# Machine-learning estimates for known or invented materials (not simulated directly)

formula  space group  theory  hole polaron binding [meV]
Ca2Ga2O5  Pnma  ML-DFT (r2SCAN)  273
AgInP₂S₃O  No. 2  ML-DFT (r2SCAN)  62
strontium cadmium sulfide SrCdS₂  No. 33  ML-DFT (r2SCAN)  98
BaMn3S4  P1  ML-DFT (r2SCAN)  85
ZnBAlTeS₃  No. 1  ML-r2SCAN+rVV10 and r2SCAN  41
Pb2CdS3  R-3c  ML-r2SCAN+rVV10 and r2SCAN  27.6
C₂₀H₁₀CoN₁₂  No. 2  ML-r2SCAN+rVV10 and r2SCAN  111
gold magnesium indium sulfide AuMg₂InS₄  No. 121  ML-DFT (r2SCAN)  63